Estimates for ideal, clean interfaces

formula; theory; remark; work of separation [J/m²]
Sr₂Sn(001)/perovskite CaSnO₃(010) interface; ML-estimated r²SCAN+rVV10; -; 1.93
ZrN(100)/CuSe₂(101) interface; ML-estimated r²SCAN+rVV10; -; 2.17
TiAl(101) on an AlPO₄(101̄2) (berlinite type) substrate; ML-estimated r²SCAN+rVV10; this method failed a lab check: a work of adhesion's change between two substrates; 1.16
W(110) on a V-ended VB₂(0001) (aluminium diboride type) substrate; ML-estimated r²SCAN+rVV10; this method has passed no lab check, and failed one on pairs that react; 6.4
hexagonal La(0001)/Y₄C₅(110) interface; ML-estimated r²SCAN+rVV10; -; 2.05
Ti(0001)/MoC(112̄0) interface; ML-estimated r²SCAN+rVV10; -; 6.08
Re(0001)/Nb₅Si₃(110) interface; ML-estimated r²SCAN+rVV10; -; 4.58
Hf₂Ge(112)/Li₂CeN₂(0001) interface; ML-estimated r²SCAN+rVV10; this method failed a lab check: work of separation; 1.65
LaSb(100)/HfW₂(111) interface; ML-estimated r²SCAN+rVV10; -; 2.53
PrH₂(111)/CaF₂(111) interface; ML-estimated r²SCAN+rVV10; this method failed a lab check: work of separation; 0.99
Pd(100)/Mg(0001) interface; ML-estimated r²SCAN+rVV10; -; 3.9
trigonal La₂O₃(0001)/LaSF(001) interface; ML-estimated r²SCAN+rVV10; -; 0.81
Im-3m Cr(110) on P-3m1 CaZn2P2(10-11); ML-estimated r²SCAN+rVV10; this method failed a lab check: work of separation; 2.19
GeSe(100)/Al₄C₃(0001) interface; ML-estimated r²SCAN+rVV10; -; 0.58
Cmcm Y3Ge4(001) on P4/mbm V3B2(100); ML-estimated r²SCAN+rVV10; -; 3.24
Pmmn CuTe(001) on I4/mcm Co2B(110); ML-estimated r²SCAN+rVV10; -; 1.9
Na(110) on a HfSi(111) (FeB type) substrate; ML-estimated r²SCAN+rVV10; this method has passed no lab check, and failed one on pairs that react; 1.12
Cmcm YSi(001) on I4/mmm Hf3Te2(001); ML-estimated r²SCAN+rVV10; -; 0.8
LaSe(100)/BaSiF₆(101̄0) interface; ML-estimated r²SCAN+rVV10; this method failed a lab check: work of separation; 0.53
Pd(110)/TbZn(110) interface; ML-estimated r²SCAN+rVV10; -; 4.19
P63/mcm Hf5Si3(10-10) on Cmc21 Bi2SiO5(110); ML-estimated r²SCAN+rVV10; this method failed a lab check: work of separation; 3.42
F-43m GaP(110) on Pnnm FeAs2(010); ML-estimated r²SCAN+rVV10; -; 1.6
TiTe₂(0001)/RuB₂(100) interface; ML-estimated r²SCAN+rVV10; -; 0.94
MnSb(101̄0)/SiO₂(100) [I4̄2d] interface; ML-estimated r²SCAN+rVV10; this method failed a lab check: work of separation; 1.53
Pnma PdGe(101) on Fm-3m VH2(111); ML-estimated r²SCAN+rVV10; -; 1.72
Ni₃P(110)/Zn₂V₂O₇(021) interface; ML-estimated r²SCAN+rVV10; this method failed a lab check: work of separation; 0.77
ThS₂(001)/Ca₂PI(0001) interface; ML-estimated r²SCAN+rVV10; -; 0.49
Cu₂ZnSnS₄(100)/KCuO₂(010) interface; ML-estimated r²SCAN+rVV10; -; 0.19
NbPd₃(001)/LiOH(001) interface; ML-estimated r²SCAN+rVV10; this method failed a lab check: work of separation; 0.67
HfSiO₄(100)/SrCO₃(001) interface; ML-estimated r²SCAN+rVV10; -; 0.56
I41/amd WB(112) on I4/mmm ZrH2(101); ML-estimated r²SCAN+rVV10; -; 2.93
Ta₂B(101)/Ti₅Te₄(110) interface; ML-estimated r²SCAN+rVV10; -; 2.07